ML estimates for materials that may not exist.

With ML-r2SCAN+rVV10, we obtain for the Ti2N(101)/Re(0001) interface (remark: this method failed a lab check) a work of separation W_sep of 3.71 J/m2.
With ML-r2SCAN with HSE06's shift, we obtain for non-crystalline Te87As9Ga4 (remark: a learned potential made the glass; this method failed a lab check) an estimated Tauc optical gap of 0.54 eV.
Calculations on the MgPtSc (001) surface (#63) with ML-r²SCAN yield a specific surface energy of 1.23 J/m2.
Calculations on Br6HMoRb (#5) with ML-r2SCAN+U+rVV10 yield an electron effective mass of 3.5 m_e.
Calculations on non-crystalline HfO2-ZnO-SnO2-WO3 (35 mol% ZnO, 14 mol% SnO2 and 10 mol% WO3, balance HfO2) with ML-r2SCAN+rVV10 (remark: a learned potential made the glass) yield a gravimetric density of 7.67 g/cm^3.
Calculations on Cd0.75Mg0.25S/GaAs0.9375P0.0625 on InP(001) with ML-HSE06+SOC (remark: this method failed a lab check) yield a hole barrier from Cd0.75Mg0.25S into GaAs0.9375P0.0625 of -1.68 eV.
With ML-HSE06+D3, we obtain for B15GaN16 (#5) an E_form of -1.25 eV per atom.
Calculations on As3AuBa2Cu4 (#2) with ML-HSE06 yield an estimated bandgap of 0.00 eV.
Calculations on the SiGe (90.625% Ge)–SiSn (12.5% Sn) heterointerface (substrate: Al0.1875Ga0.8125P(001)) with ML-HSE06+SOC (remark: this method failed a lab check) yield an electron barrier from Si0.09375Ge0.90625 into Si0.875Sn0.125 of -0.47 eV.
Calculations on ordered Sn0.25Ge0.25Si0.5 (#122) (temperature: 300) with ML-r²SCAN yield an average LTC at 300 K excluding isotope scattering, from r2SCAN Boltzmann transport calculations of 72 W/(m K).
Calculations on Ca3Gd2O12Si3 (#230) with ML-r²SCAN yield an effective hole mass of 4.4 m_e.
With ML-r2SCAN+rVV10, we obtain for BaSeSn2Y (#129) an E_form of -1.26 eV per atom.